Machine-learning estimates, not calculations

- rutile GeO2 (P42/mnm), Se on O's site next to interstitial C: surrogate HSE06 E_bind (energy released on pairing) for Se(O) (q = 0) + C(i) (q = +4) → (Se(O)–C(i)) (q = +4) 0.48 eV
- zinc-blende SiGe (F-43m), Bi on Ge's site next to C on Si's site, an ordered alloy: ML-estimated HSE06 E_bind (energy released on pairing) for Bi(Ge) (q = +1) + C(Si) (q = 0) + 2 e⁻ → (Bi(Ge)–C(Si)) (q = -1) 0.46 eV
- monoclinic ZrO2, Be dopant on a Zr site adjacent to N at an interstitial site (Be(Zr)–N(i)): estimated HSE06 E_bind (energy released on pairing) for E_F = E_v + E_g/2 2.03 eV
- 3C-SiC, Be dopant on a C site adjacent to a S dopant on a C site (Be(C)–S(C)): ML-HSE06 E_bind (energy released on pairing) for Be(C) (q = -1) + S(C) (q = +2) → (Be(C)–S(C)) (q = +1) 1.19 eV
- zinc-blende AlAs (F-43m), Zr on Al's site next to interstitial Cl: ML-estimated HSE06 E_bind (energy released on pairing) for Zr(Al) (q = +1) + Cl(i) (q = +1) → (Zr(Al)–Cl(i)) (q = +2) 0.07 eV
- periclase (MgO), Be dopant on a Mg site adjacent to a Se dopant on an O site (Be(Mg)–Se(O)): ML-estimated HSE06 E_bind (energy released on pairing) for Be(Mg) (q = +1) + Se(O) (q = +3) → (Be(Mg)–Se(O)) (q = +4) 1.65 eV
- HfZrO4 (Pc), Ba on Zr's site next to interstitial O, an ordered alloy: surrogate HSE06 E_bind (energy released on pairing) for Ba(Zr) (q = -2) + O(i) (q = 0) → (Ba(Zr)–O(i)) (q = -2) 0.82 eV
- sphalerite (ZnS), Ag dopant on a Zn site adjacent to a N dopant on a S site (Ag(Zn)–N(S)): estimated HSE06 E_bind (energy released on pairing) for Ag(Zn) (q = -1) + N(S) (q = -1) → (Ag(Zn)–N(S)) (q = -2) -0.38 eV